amorphous Se$_{11}$Te$_{89}$ | ML-r2SCAN+D3 (remark: a learned potential made the glass) | formation energy 0.1 eV/atom
monolayer HfSe2 on Ti3C2Cl2 | ML-r2SCAN+rVV10 | unrelaxed work of separation 0.2 J/m²